Estimates, from a fitted model

Columns: ML-estimated Debye temperature [K]; ML-estimated melting temperature T_m [K]
Ba$_{0.42}$Sr$_{0.58}$Pb$_{3}$: 130 978
CaSnBN: 336 1315
In0.4Al0.6As: 312 1402
Nd$_{2}$NiO$_{5}$Sr: 368 2220
CoEuSn (Pnma): 224 1324
Bi$_{3}$Pt: 138 811
CdGaRh: 286 1182
Mg$_{3}$Se$_{6}$Si$_{2}$: 249 1282
FeTe$_{0.94}$S$_{0.06}$: 195 1221
NiPb1.84Bi0.16: 177 847
TaC$_{0.846}$N$_{0.094}$: 539 3554
La$_{2}$S$_{5}$Zn$_{2}$: 298 1501
AlFeSn: 380 1122
O$_{3}$SrW: 437 2102
SrCu$_{2}$As$_{1.9}$Sb$_{0.1}$ (I4/mmm): 251 1291
FeZr: 391 1805